# ML estimates for real and hypothetical materials

| Compound | Symmetry | Method | Remark | Predicted band gap [eV] |
|---|---|---|---|---|
| NaTlBa2Mg4W2O8(PO4)4 | No. 12 | ML-HSE06 hybrid DFT | - | 3.98 |
| Na2ZnTiO4 | Pc | ML-HSE06 hybrid DFT | - | 5.27 |
| BaCd3O4 | Cmmm | ML-GW (G0W0 from r2SCAN) | - | 1.37 |
| Si6SrYb2Al6O18 | Pnnm | ML-HSE06 hybrid DFT | - | 1.89 |
| Mg6Bi3Sb | Cmc21 | ML-HSE06 hybrid DFT | - | 0.75 |
| GaGe2SbTe6 | P1 | ML-HSE06 hybrid DFT | - | 0.88 |
| Sr3MgAs6O18I2 | No. 143 | ML-HSE06 hybrid DFT | - | 3.21 |
| TlIn2F7 | Pbcm | ML-HSE06 hybrid DFT | - | 5.03 |
| PbMg7Ga16Te16S16 | No. 5 | ML-HSEsol | - | 2.17 |
| RbTlGeS3 | No. 12 | ML-HSE06 hybrid DFT | - | 2.68 |
| NiRuGe2 | No. 4 | ML-HSE06 hybrid DFT | - | 0.00 |
| Rh17AlMo3O36 | No. 1 | ML-HSE06 hybrid DFT | - | 1.81 |
| V2Co4Ni3 | No. 12 | ML-HSE06 hybrid DFT | - | 0.00 |
| ZnRuTeO4 | Imma | ML-HSE06 hybrid DFT | - | 1.90 |
| GaMo3N5 | No. 33 | ML-HSE06 hybrid DFT | - | 0.07 |
| Sc4Se3SBr4 | No. 129 | ML-DD-RSH-CAM with spin-orbit coupling | - | 2.25 |
| C8H8I2CuNF2 | No. 2 | ML-HSE06 hybrid DFT | - | 2.62 |
| ZnBeSe2 | Pna21 | ML-HSE06 with spin-orbit coupling | - | 3.57 |
| Cr2SnSe5 | No. 5 | ML-HSE06 hybrid DFT | - | 0.73 |
| Cs2NaAsCl6 | Fm-3m | ML-HSE06 with spin-orbit coupling | - | 3.90 |
| Fr2PdF6 | No. 225 | ML-GW (G0W0 from r2SCAN) | - | 6.71 |
| Ti3Sn2O10 | No. 113 | ML-HSE06 hybrid DFT | - | 3.49 |
| SrNdGaO4 | No. 19 | ML-HSE06 hybrid DFT | 4f levels left out | 5.50 |
| WClOF7 | Cm | ML-HSE06 hybrid DFT | - | 4.90 |